In place of calculations or measurements, all entries below give a machine-learned model's estimate of what the named method would yield. Some random noise has been added.

For interstitial Li located at the Si(001)/ScRh3 boundary (remark: an idealized interface), ML-predicted r2SCAN gives the segregation energy (negative when the best interface site is more stable than a site inside the semiconductor) as -1.1 eV.
Question: For the P-on-Si substitution at the junction of amorphous Zr0.9Al0.1O1.95 and Si(001) (remark: an idealized interface; a learned potential made the glass), what is the interfacial segregation energy in ML-predicted r2SCAN? Answer: -1.1 eV.
Next is one Sc atom in an interstitial position at the junction of TiC and Si(111) (remark: an idealized interface), where ML-predicted r2SCAN puts the best-site segregation energy (interface minus semiconductor interior) at -2.21 eV.
Q: What is the ML-predicted r2SCAN segregation energy (negative when the best interface site is more stable than a site inside the semiconductor) for the Rh2Ge (Co2Si type)/Si(001) heterointerface hosting a substitutional Be atom (remark: an idealized interface)? A: -2.21 eV.
The interfacial segregation energy (energy at the preferred interface site, taking the semiconductor interior as zero) obtained with ML-predicted r2SCAN for a single N interstitial in the interfacial region of amorphous Sc0.9Al0.1O1.5/Si(001) (remark: an idealized interface; a learned potential made the glass) is about -2.3 eV.
Note that the ML-predicted r2SCAN interface segregation energy (lowest-energy interface site minus semiconductor bulk site) for an interstitial Sc atom sitting between the Co film and the SiGe(110) surface (remark: an idealized interface) is about -2.9 eV.
ML-predicted r2SCAN predicts the dopant segregation energy for an interface between Mo3Ge (A15) and Si(111) containing the Cr_i defect (remark: an idealized interface) to be -1.6 eV.
Q: What is the ML-predicted r2SCAN bulk-to-interface transfer energy (dopant energy at the best interface site minus that in the semiconductor) for HfGe on Si(110) with one Pt atom in an interstitial position at the interface (remark: an idealized interface)? A: about -3.0 eV.
ML-predicted r2SCAN predicts the segregation energy (dopant energy at the best interface site minus that inside the semiconductor) for a single Se atom replacing Si at the Si(001) face beneath a layer of amorphous Y2O3 (remark: an idealized interface; a learned potential made the glass) to be -0.73 eV.
Note that the ML-predicted r2SCAN segregation energy (minimum dopant energy over interface sites minus its energy within the semiconductor) for an extra vanadium atom between lattice sites sitting between the TiGe2 film and the Si(111) surface (remark: an idealized interface) is -1.86 eV.
The predicted segregation energy (final minus initial energy as the dopant leaves the semiconductor interior for the best interface site) for Be at a site normally held by Si at the interface of Si(111) with an overlayer of K (remark: an idealized interface), using ML-predicted r2SCAN, is -1.1 eV.
For the segregation energy per atom (most stable interface position minus a position inside the semiconductor) of an interface between BeAu and Si(111) containing one H atom in an interstitial position (remark: an idealized interface), ML-predicted r2SCAN yields about -0.3 eV.
